Properties predicted by machine learning for possibly hypothetical materials.

Calculations on a Zn0.75Mg0.25O/Al0.75In0.25N heterostructure, strained to Al0.6875Ga0.3125N (10−10) with ML-HSE06+SOC (remark: this method failed a lab check) yield an electron barrier from the first layer into the second of 0.06 eV.